Estimated by a model fitted to DFT

Task: estimate the estimated r2SCAN+rVV10 result for Hf(10-11) deposited on TmAu(110).
Answer: work of separation 2.88 J/m²

Task: estimate the estimated r2SCAN+rVV10 result for Fm-3m Ni(111) on Fm-3m Li2Se(111) (remark: this method failed a lab check: work of separation).
Answer: work of separation 0.81 J/m²

Task: estimate the estimated r2SCAN+rVV10 result for R-3m RbErS2(10-14) on F-43m AlSb(110).
Answer: work of separation 0.5 J/m²

Q: What does estimated r2SCAN+rVV10 give for Ti5Al2C3(0001) deposited on SiGe(110) (remark: this method failed a lab check: work of separation)?
A: The work of separation is 3.84 J/m².

Task: estimate the estimated r2SCAN+rVV10 result for R-3m CuAlO2(01-12) on P42/ncm AuBr(001).
Answer: work of separation 0.34 J/m²

Task: estimate the estimated r2SCAN+rVV10 result for Co2Si(101) deposited on cubic GeTe(111) (remark: this method failed a lab check: work of separation).
Answer: work of separation 2.38 J/m²

Task: estimate the estimated r2SCAN+rVV10 result for TaAs2(20-1) deposited on TaP(001).
Answer: work of separation 4.1 J/m²

Q: What does estimated r2SCAN+rVV10 give for SrMg(100) deposited on Cs(110)?
A: The work of separation is 0.49 J/m².

Task: estimate the estimated r2SCAN+rVV10 result for NdCd(110) deposited on HoMg(110).
Answer: work of separation 2.2 J/m²

Q: What does estimated r2SCAN+rVV10 give for P63/mmc Hf(0001) on C2/m NbTe2(20-1)?
A: The work of separation is 2.09 J/m².

Task: estimate the estimated r2SCAN+rVV10 result for ZnTiO3(0001) deposited on InS(010).
Answer: work of separation 0.44 J/m²

Q: What does estimated r2SCAN+rVV10 give for V3Sb(100) deposited on ThN(100)?
A: The work of separation is 2.52 J/m².